Properties predicted by machine learning for real and hypothetical materials (not first-principles results):

Formula & Symmetry & System & Functional & Remark & Result \\
\hline
77.7ZrO2–14.3La2O3–8TeO2 glass (mol%) & - & - & ML-DFT-r2SCAN & a learned potential made the glass & static dielectric constant 23.6 \\
LiPC & Pnma & - & ML-DFT-r2SCAN & - & shear modulus 15.7 GPa \\
lithium phosphate (110) (lithiophosphate structure) with a lead(111) overlayer & - & - & ML-r²SCAN+rVV10 & this method failed a lab check & work of separation 0.28 J/m² \\
cubic NbSe4Tl3 & I-43m, No. 217 & at 300 kelvin & ML-r²SCAN+rVV10 & - & isotopically pure lattice thermal conductivity 0.37 W/(m K) \\